These calculated values have been blurred a little, so none is exact

Crystal & Space group & System & Theory & Remark & Result \\
\hline
polar orthorhombic HfO2 & - & Ta on the Hf site & approximate HSE06 & some electrons of Ta_Hf(-3) may be the host's own; some electrons of Ta_Hf(-4) may be the host's own & transition level above valence band (-3/-4) 5.32 eV \\
4H-SiC & P6$_3$mc & defect pair of interstitial fluorine and a vanadium-on-silicon substitution & approximate DFT-HSE06 & - & (2+/1+) charge transition level above the VBM 1.04 eV \\